ScRe2/AlN(0001) | ML-r²SCAN with HSE06 band edges (remark: this method failed a lab check) | electron barrier 2.85 eV
HfNi2Ga on GaN(0001) | ML-r²SCAN with HSE06 band edges (remark: this method failed a lab check) | electron barrier 0.59 eV
ScB12/InAlAs2(110) | ML-r²SCAN with HSE06 band edges (remark: this method failed a lab check) | electron barrier 0.31 eV
Pt3Pb/CdTe(001) | ML-r²SCAN with HSE06 band edges (remark: this method failed a lab check) | electron barrier 0.37 eV
RhIn/AlGaAs2(110) | ML-r²SCAN with HSE06 band edges (remark: this method failed a lab check) | electron barrier 0.98 eV
CaSi on β-Ga2O3(100) | ML-r²SCAN with HSE06 band edges (remark: this method failed a lab check) | electron barrier -0.06 eV
Fe3Ge on Ge(001) | ML-r²SCAN with HSE06 band edges (remark: this method failed a lab check) | electron barrier 0.56 eV
Rh2Sb/Ge(111) | ML-r²SCAN with HSE06 band edges (remark: this method failed a lab check) | electron barrier 0.65 eV
TiSi/c-BN(001) | ML-r²SCAN with HSE06 band edges (remark: this method failed a lab check) | electron barrier 3.16 eV
Nb2Se3/Si(001) | ML-r²SCAN with HSE06 band edges (remark: this method failed a lab check) | electron barrier 0.46 eV
AuGa2/H-terminated diamond(111) | ML-r²SCAN with HSE06 band edges (remark: this method failed a lab check) | electron barrier 4.80 eV
PdSn3/c-BN(110) | ML-r²SCAN with HSE06 band edges (remark: this method failed a lab check) | electron barrier 2.24 eV
PdSb2 on 4H-SiC(000-1) | ML-r²SCAN with HSE06 band edges (remark: this method failed a lab check) | electron barrier 1.51 eV
AgZn on Si(111), with segregated Sn | ML-r²SCAN with HSE06 band edges (remark: this method failed a lab check) | electron barrier 0.66 eV
PtPb4 on diamond(001) | ML-r²SCAN with HSE06 band edges (remark: this method failed a lab check) | electron barrier 4.41 eV
Hf5Ga3/F-terminated diamond(001) | ML-r²SCAN with HSE06 band edges (remark: this method failed a lab check) | electron barrier 0.52 eV
TaIr/BeTe(001) | ML-r²SCAN with HSE06 band edges (remark: this method failed a lab check) | electron barrier 2.03 eV
VZn3 on GaAs(001) | ML-r²SCAN with HSE06 band edges (remark: this method failed a lab check) | electron barrier 0.70 eV
WB2/diamond(110) | ML-r²SCAN with HSE06 band edges (remark: this method failed a lab check) | electron barrier 4.46 eV
HfMo2/InP(001) | ML-r²SCAN with HSE06 band edges (remark: this method failed a lab check) | electron barrier 0.31 eV
SrVO3/ZnTe(001) | ML-r²SCAN with HSE06 band edges (remark: this method failed a lab check) | electron barrier 1.39 eV
ScGa2 on InP(110) | ML-r²SCAN with HSE06 band edges (remark: this method failed a lab check) | electron barrier 0.17 eV
Nb3Os/diamond(001) | ML-r²SCAN with HSE06 band edges (remark: this method failed a lab check) | electron barrier 3.97 eV
PdCu/diamond(001) | ML-r²SCAN with HSE06 band edges (remark: this method failed a lab check) | electron barrier 4.31 eV
Pd2Ge/Si(001) | ML-r²SCAN with HSE06 band edges (remark: this method failed a lab check) | electron barrier 0.58 eV
CuZn on Si(110), with segregated Ir | ML-r²SCAN with HSE06 band edges (remark: this method failed a lab check) | electron barrier 0.61 eV
Ti2Pd/Si(110), with As segregated at the interface | ML-r²SCAN with HSE06 band edges (remark: this method failed a lab check) | electron barrier 0.29 eV
ScSb on Si(111) | ML-r²SCAN with HSE06 band edges (remark: this method failed a lab check) | electron barrier 0.29 eV
CoGa3 on GaSb(001) | ML-r²SCAN with HSE06 band edges (remark: this method failed a lab check) | electron barrier 0.39 eV
TiGe2/AlN(000-1) | ML-r²SCAN with HSE06 band edges (remark: this method failed a lab check) | electron barrier 2.39 eV
ZrRuSi/6H-SiC(000-1) | ML-r²SCAN with HSE06 band edges (remark: this method failed a lab check) | electron barrier 1.12 eV
Er5Si3/Si(111), with Sn segregated at the interface | ML-r²SCAN with HSE06 band edges (remark: this method failed a lab check; 4f levels left out) | electron barrier 0.30 eV